Compound	Symmetry	Theory	Result
tetragonal Ag₂Rh₂As	#127	ML-r²SCAN	states at Fermi level 0.401 per eV per atom
cubic ZnInCr₄S₈	#216	ML-r²SCAN	longitudinal sound speed 5.71 km/s
orthorhombic Sr₈PuIn₂Ir	#71	ML-r²SCAN	permittivity at 633 nm (ε2) 12.7
Al0.1875Ga0.8125As/Ge0.875Sn0.125 on Zn0.8125Mg0.1875Se(001)	-	ML-HSE06 + spin-orbit coupling	predicted first layer's gap 1.40 eV
monoclinic Al₄MgO₉	#13	ML-r2SCAN + spin-orbit coupling	valence spin splitting 0.00 meV
rhombohedral Sr₂La₃RhFe₄O₁₅	#160	ML-r2SCAN+U	log moment slope with log volume 0.13
trigonal Cs₂LiAlBr₆	#164	ML-r2SCAN+rVV10 shifted to the HSE06 gap	onset of direct absorption at 10 per μm 5.82 eV
monoclinic Zr₁₂Ga₃Fe₂Pd	#12	ML-r²SCAN	resistivity times mean free path along best axis 15.6 ×10⁻¹⁶ Ω m²